1. ErAu₂/c-BN(110): ML-r2SCAN with HSE06 band edges (remark: this method failed a lab check; 4f levels left out) electron barrier 2.3 eV
2. Pd/Si(111): ML-r2SCAN with HSE06 band edges (remark: this method failed a lab check) electron barrier 0.6 eV
3. ZrRu/AlGaSb₂(110): ML-r2SCAN with HSE06 band edges (remark: this method failed a lab check) electron barrier 0.4 eV
4. Nb3Ga on diamond(001): ML-r2SCAN with HSE06 band edges (remark: this method failed a lab check) electron barrier 3.9 eV
5. IrGa on 3C-SiC(001): ML-r2SCAN with HSE06 band edges (remark: this method failed a lab check) electron barrier 0.7 eV
6. Ru/4H-SiC(0001): ML-r2SCAN with HSE06 band edges (remark: this method failed a lab check) electron barrier 1.9 eV
7. RuB2 on diamond(111): ML-r2SCAN with HSE06 band edges (remark: this method failed a lab check) electron barrier 4.6 eV
8. Y/ZnO(10-10): ML-r2SCAN with HSE06 band edges (remark: this method failed a lab check) electron barrier -0.1 eV
9. Ta₂AlC/AlN(0001): ML-r2SCAN with HSE06 band edges (remark: this method failed a lab check) electron barrier 2.0 eV
10. Ir₂Si/F-terminated diamond(111): ML-r2SCAN with HSE06 band edges (remark: this method failed a lab check) electron barrier 1.2 eV
11. ZrGa₂/H-terminated diamond(100): ML-r2SCAN with HSE06 band edges (remark: this method failed a lab check) electron barrier 4.8 eV
12. Nb3Ge on AlGaAs2(001): ML-r2SCAN with HSE06 band edges (remark: this method failed a lab check) electron barrier 0.9 eV
13. YAu on InP(001): ML-r2SCAN with HSE06 band edges (remark: this method failed a lab check) electron barrier 0.0 eV
14. HfIr₃/SiGe(100): ML-r2SCAN with HSE06 band edges (remark: this method failed a lab check) electron barrier 0.7 eV
15. NbCrN/GaSb(110): ML-r2SCAN with HSE06 band edges (remark: this method failed a lab check) electron barrier 0.3 eV
16. NiAs₂/Ge(110): ML-r2SCAN with HSE06 band edges (remark: this method failed a lab check) electron barrier 0.6 eV
17. SnP₃/diamond(110): ML-r2SCAN with HSE06 band edges (remark: this method failed a lab check) electron barrier 4.0 eV
18. PtAl₂/3C-SiC(110): ML-r2SCAN with HSE06 band edges (remark: this method failed a lab check) electron barrier 0.9 eV
19. PdSn3 on ZnO(10-10): ML-r2SCAN with HSE06 band edges (remark: this method failed a lab check) electron barrier 0.0 eV
20. InBi/O-terminated diamond(100): ML-r2SCAN with HSE06 band edges (remark: this method failed a lab check) electron barrier 3.4 eV
21. WB₂/6H-SiC(0001): ML-r2SCAN with HSE06 band edges (remark: this method failed a lab check) electron barrier 0.7 eV
22. CuTe/AlGaAs₂(001): ML-r2SCAN with HSE06 band edges (remark: this method failed a lab check) electron barrier 1.1 eV
23. HfIr₃/6H-SiC(0001): ML-r2SCAN with HSE06 band edges (remark: this method failed a lab check) electron barrier 1.2 eV
24. Ti₂AlC/SiGe(100): ML-r2SCAN with HSE06 band edges (remark: this method failed a lab check) electron barrier 0.5 eV
25. ScPd3 on Ge(001): ML-r2SCAN with HSE06 band edges (remark: this method failed a lab check) electron barrier 0.5 eV
26. V₂H/AlN(000-1): ML-r2SCAN with HSE06 band edges (remark: this method failed a lab check) electron barrier 2.2 eV
27. V₅Si₃/ZnSe(001): ML-r2SCAN with HSE06 band edges (remark: this method failed a lab check) electron barrier 1.2 eV
28. ErZn₁₂/Ga₂AsSb(001): ML-r2SCAN with HSE06 band edges (remark: this method failed a lab check; 4f levels left out) electron barrier 0.0 eV
29. MoPt₂Si₃/CdZnTe₂(110): ML-r2SCAN with HSE06 band edges (remark: this method failed a lab check) electron barrier 0.7 eV
30. Hf/GaN(000-1): ML-r2SCAN with HSE06 band edges (remark: this method failed a lab check) electron barrier 0.3 eV
31. K on AlGaN2(000-1): ML-r2SCAN with HSE06 band edges (remark: this method failed a lab check) electron barrier 3.3 eV
32. Ta₅B₆/4H-SiC(0001): ML-r2SCAN with HSE06 band edges (remark: this method failed a lab check) electron barrier 1.1 eV